Estimated by a model fitted to DFT

Formula	Functional	Remark	Work of separation [J/m²]
Bi2Ir2O7(111)/HoHg(100) stack	ML-r2SCAN+rVV10	-	5.07
Al(001) coating on 4H-type SiC(11−20)	ML-r2SCAN+rVV10	this method failed its lab check	2.59
RuB2(100)/NiSi(111) stack	ML-r2SCAN+rVV10	-	3.45
Zr3Te(110)/BaNb7O9(001) stack	ML-r2SCAN+rVV10	-	2.54